Machine-learning estimates, not calculations

* diamond-cubic Ge [Fd-3m], Zn on Ge's site next to Zn on Ge's site: ML-estimated HSE06 association energy (energy released on pairing) for Zn_Ge^2- + Zn_Ge^2- + 2 h⁺ -> (Zn_Ge–Zn_Ge)^2- -0.26 eV
* monoclinic zirconia [P21/c, #14], oxygen-site carbon next to zirconium-site molybdenum: ML-HSE06 association energy (energy released on pairing) for C_O^6+ + Mo_Zr^2+ -> (C_O–Mo_Zr)^8+ -2.14 eV
* monoclinic hafnium oxide [P21/c, #14], hafnium-site potassium next to copper at an interstitial site: surrogate HSE06 association energy (energy released on pairing) for K_Hf^3- + Cu_i^1- -> (K_Hf–Cu_i)^4- 0.02 eV
* wurtzite AlN [P63mc], Fe on Al's site next to interstitial Fe: ML-estimated HSE06 association energy (energy released on pairing) for Fermi level in the middle of the gap 0.82 eV
* C (carbon) [Fd-3m, #227], substitutional zinc next to oxygen at an interstitial site: ML-estimated HSE06 association energy (energy released on pairing) for Fermi level in the middle of the gap 2.13 eV
* rutile tin dioxide [P42/mnm, #136], tin-site silver next to a vacancy on the tin sublattice: ML-predicted HSE06 association energy (energy released on pairing) for Ag_Sn^2- + V_Sn^0 -> (Ag_Sn–V_Sn)^2- 1.58 eV
* zinc blende cadmium telluride, tellurium-site fluorine next to nickel at an interstitial site: surrogate HSE06 association energy (energy released on pairing) for F_Te^1- + Ni_i^0 -> (F_Te–Ni_i)^1- 0.48 eV
* MgO (magnesium oxide) [Fm-3m, #225], magnesium-site tin next to nitrogen at an interstitial site: ML-HSE06 association energy (energy released on pairing) for Fermi level at the valence band maximum -2 eV
* sinoite (disilicon dinitride oxide), hydrogen at an interstitial site next to lithium at an interstitial site: ML-predicted HSE06 association energy (energy released on pairing) for Fermi level at the conduction band minimum -0.21 eV
* HfZrO4 (HZO) [Pc, #7], zirconium-site calcium next to hafnium-site magnesium, alloy in an ordered configuration: estimated HSE06 association energy (energy released on pairing) for Fermi level in the middle of the gap -0.53 eV
* β-gallium oxide, gallium-site molybdenum next to gallium-site tantalum: estimated HSE06 association energy (energy released on pairing) for Fermi level at the conduction band minimum 0.21 eV
* theta-alumina [C2/m, #12], aluminum-site beryllium next to aluminum-site silicon: surrogate HSE06 association energy (energy released on pairing) for Be_Al^0 + Si_Al^1+ -> (Be_Al–Si_Al)^1+ 0.05 eV
* 4H-silicon carbide, silicon-site titanium next to silicon-site vanadium: surrogate HSE06 association energy (energy released on pairing) for Ti_Si^0 + vanadium_Si^1- -> (Ti_Si–vanadium_Si)^1- 0.19 eV
* wurtzite gallium nitride, gallium-site scandium next to nickel at an interstitial site: estimated HSE06 association energy (energy released on pairing) for Sc_Ga^0 + Ni_i^0 -> (Sc_Ga–Ni_i)^0 0.27 eV
* zinc blende ZnSe, zinc-site scandium next to chromium at an interstitial site: surrogate HSE06 association energy (energy released on pairing) for Fermi level in the middle of the gap -0.18 eV
* antiferrodistortive strontium titanate, strontium-site tin next to sodium at an interstitial site: ML-estimated HSE06 association energy (energy released on pairing) for Fermi level at the conduction band minimum 0.14 eV
* zinc blende ZnS [F-43m, #216], zinc-site gallium next to zinc-site magnesium: estimated HSE06 association energy (energy released on pairing) for Ga_Zn^1+ + Mg_Zn^0 -> (Ga_Zn–Mg_Zn)^1+ 0.08 eV
* c-silicon, substitutional silver next to oxygen at an interstitial site: ML-estimated HSE06 association energy (energy released on pairing) for neutral pair from neutral constituents 0.5 eV
* alpha-tin monoxide [P4/nmm, #129], tin-site barium next to hydrogen at an interstitial site: estimated HSE06 association energy (energy released on pairing) for neutral pair from neutral constituents 0.24 eV
* bixbyite indium oxide, indium-site titanium next to potassium at an interstitial site: ML-estimated HSE06 association energy (energy released on pairing) for neutral pair from neutral constituents -0.19 eV
* beta-silicon nitride [P63/m, #176], silicon-site hafnium next to a vacancy on the nitrogen sublattice: ML-predicted HSE06 association energy (energy released on pairing) for Hf_Si^0 + V_N^0 -> (Hf_Si–V_N)^0 1.78 eV
* zinc blende ZnTe, tellurium-site oxygen next to tellurium-site selenium: ML-estimated HSE06 association energy (energy released on pairing) for O_Te^0 + Se_Te^0 -> (O_Te–Se_Te)^0 0.1 eV
* zinc blende gallium antimonide [F-43m, #216], antimony-site silicon next to cobalt at an interstitial site: ML-HSE06 association energy (energy released on pairing) for Fermi level at the conduction band minimum 0.39 eV
* cuprite cuprous oxide, copper-site hafnium next to copper-site rhenium: estimated HSE06 association energy (energy released on pairing) for neutral pair from neutral constituents 0.16 eV
* 2H-tungsten disulfide [P63/mmc, #194], fluorine at an interstitial site next to potassium at an interstitial site: ML-HSE06 association energy (energy released on pairing) for F_i^1- + K_i^1+ -> (F_i–K_i)^0 0.64 eV
* h-boron nitride, boron-site carbon next to vanadium at an interstitial site: ML-predicted HSE06 association energy (energy released on pairing) for C_B^0 + vanadium_i^1- -> (C_B–vanadium_i)^1- 2.04 eV
* zinc blende indium phosphide, phosphorus-site selenium next to indium-site strontium: ML-estimated HSE06 association energy (energy released on pairing) for neutral pair from neutral constituents 1.89 eV
* ceria (CeO2) [Fm-3m], As on O's site next to P on Ce's site: estimated HSE06 association energy (energy released on pairing) for neutral pair from neutral constituents 3.15 eV
* cubic scandium oxide [Ia-3, #206], scandium-site silver next to scandium-site magnesium: surrogate HSE06 association energy (energy released on pairing) for Ag_Sc^2- + Mg_Sc^1- -> (Ag_Sc–Mg_Sc)^3- -0.36 eV
* wurtzite ZnO [P63mc], Sb on Zn's site next to Sn on Zn's site: surrogate HSE06 association energy (energy released on pairing) for neutral pair from neutral constituents 0.2 eV
* zinc blende SiGe [F-43m, #216], silicon-site palladium next to germanium-site tin, alloy in an ordered configuration: ML-predicted HSE06 association energy (energy released on pairing) for Fermi level in the middle of the gap 0.21 eV
* CuAu-I ordered InGaAs2 [P-4m2, #115], hydrogen at an interstitial site next to manganese at an interstitial site, alloy in an ordered configuration: ML-estimated HSE06 association energy (energy released on pairing) for Fermi level in the middle of the gap 0.19 eV